{"compound": "Ga4Si9Ge3Ir16", "space_group": "P3m1", "system": "(10-12) surface", "method": "ML-r2SCAN meta-GGA", "adsorption energy of H by r2SCAN [eV]": -0.7}
{"compound": "WSi2", "space_group": "P6422", "system": "(11-21) surface", "method": "ML-BEEF-vdW, on RPBE's structures", "adsorption energy of OH by BEEF-vdW [eV]": -0.9}
{"compound": "copper germanide (Cu4Ge)", "space_group": "I4/m", "system": "(121) facet", "method": "an ML model of the study of adsorption in HSE06+D4 (starting from r2SCAN's structures)", "adsorption energy of COOH by HSE06+D4 [eV]": -0.7}
{"compound": "tantalum niobium carbide (TaNb3C5)", "space_group": "P3m1", "system": "(11-20) facet", "method": "ML-RPBE", "adsorption energy of H by RPBE [eV]": -0.7}
{"compound": "YW2Al5 intermetallic", "space_group": "Immm", "system": "(011) facet", "method": "ML-RPBE", "adsorption energy of H by RPBE [eV]": -0.6}
{"compound": "yttrium iridium boride (YIr6B5)", "space_group": "C2/m", "system": "(10-1) facet", "method": "an ML model of the study of adsorption in HSE06+D4 (starting from r2SCAN's structures)", "adsorption energy of S by HSE06+D4 [eV]": -2.1}
{"compound": "Ta2Al", "space_group": "P42/mnm", "system": "(110) surface", "method": "ML-BEEF-vdW, on RPBE's structures", "adsorption energy of H by BEEF-vdW [eV]": -1.0}
{"compound": "sodium iridium antimonide (NaIr2Sb2)", "space_group": "I4/mmm", "system": "(001) facet", "method": "an ML model of the study of adsorption in HSE06 (starting from r2SCAN's structures)", "adsorption energy of CO by HSE06 [eV]": -0.4}
{"compound": "La8MgRhS7O7", "space_group": "Pmmm", "system": "(011) surface", "method": "ML-RPBE", "adsorption energy of H by RPBE [eV]": -0.3}
{"compound": "Ga2SbP(112) surface", "space_group": "P-4m2", "method": "an ML model of the study of adsorption in HSE06 (starting from r2SCAN+rVV10's structures)", "adsorption energy of O by HSE06 [eV]": 0.6}
{"compound": "GeC(110) surface", "space_group": "F-43m", "method": "ML-r2SCAN meta-GGA", "adsorption energy of H by r2SCAN [eV]": -1.0}
{"compound": "potassium bismuth titanium oxide (K2BiTiO6)", "space_group": "R-3", "system": "(0001) facet", "method": "ML-r2SCAN meta-GGA", "adsorption energy of H by r2SCAN [eV]": -2.3}
{"compound": "Hf2Ir3Si", "space_group": "R-3m", "system": "(0001) surface", "method": "ML-r2SCAN meta-GGA", "adsorption energy of Cl by r2SCAN [eV]": -2.1}
{"compound": "titanium tungsten gallium antimonide (Ti4WGa5Sb5)", "space_group": "Fmmm", "system": "(100) facet", "method": "an ML model of the study of adsorption in HSE06 (starting from r2SCAN's structures)", "adsorption energy of H by HSE06 [eV]": -0.6}
{"compound": "samarium aluminum hydride (Sm3AlH3)", "space_group": "Pm-3n", "system": "(211) facet", "method": "ML-RPBE", "adsorption energy of N by RPBE [eV]": -1.8}
{"compound": "manganese rhodium oxide (Mn2Rh2O7)", "space_group": "Fd-3m", "system": "(331) facet", "method": "an ML model of the study of adsorption in HSE06+D4 (starting from r2SCAN+rVV10's structures)", "adsorption energy of S by HSE06+D4 [eV]": -0.9}